Estimates from a network trained on simulations for real and hypothetical materials (not first-principles results).

La3InS2 (Immm) was studied in ML-r2SCAN+rVV10, where its imaginary part of the dielectric constant due to interband transitions at 2 eV equals 8.9.
Within ML-r²SCAN, Ce5Cu2Ge (R3m) is found to have an imaginary part of the dielectric constant due to interband transitions at 2 eV of 20.2.
Within ML-r²SCAN, ScLaTe2 (P4/mmm) is found to have an imaginary part of the dielectric constant due to interband transitions at 2 eV of 2.91.
NbCr2O8 (P3m1) was studied in ML-r²SCAN, where its imaginary part of the dielectric constant due to interband transitions at 2 eV equals 1.27.
Within ML-r²SCAN, Ga2Pt2Ni5 (C2/m) is found to have an imaginary part of the dielectric constant due to interband transitions at 2 eV of 20.1.
Within ML-r²SCAN, Co5Y12Te (Immm) is found to have an imaginary part of the dielectric constant due to interband transitions at 2 eV of 19.6.
Within ML-r²SCAN, Pt6Zn2Ge (P4_2/mnm) is found to have an imaginary part of the dielectric constant due to interband transitions at 2 eV of 24.1.
La2Pd2AsSb (P-6m2) was studied in ML-r²SCAN, where its imaginary part of the dielectric constant due to interband transitions at 2 eV equals 20.3.
Within ML-r2SCAN+rVV10, SrAg3Se4 (Cmmm) is found to have an imaginary part of the dielectric constant due to interband transitions at 2 eV of 3.64.
Within ML-r²SCAN, PdSe3 (Pmmn) is found to have an imaginary part of the dielectric constant due to interband transitions at 2 eV of 13.4.
Within ML-r2SCAN+rVV10, BaMgAs2 (Fmm2) is found to have an imaginary part of the dielectric constant due to interband transitions at 2 eV of 3.95.
AlGaRuZn (Cmce) was studied in ML-r²SCAN, where its imaginary part of the dielectric constant due to interband transitions at 2 eV equals 16.8.
ZnMgScY (P4mm) was studied in ML-r²SCAN, where its imaginary part of the dielectric constant due to interband transitions at 2 eV equals 17.0.
Bi2Te3Rh2 (P-4m2) was studied in ML-r2SCAN+rVV10, where its imaginary part of the dielectric constant due to interband transitions at 2 eV equals 23.1.
Ca13Cu9SiGe3Pt2 (P4mm) was studied in ML-r²SCAN, where its imaginary part of the dielectric constant due to interband transitions at 2 eV equals 11.7.
Al2La2O7 (Fd-3m) was studied in ML-r²SCAN, where its imaginary part of the dielectric constant due to interband transitions at 2 eV equals 0.495.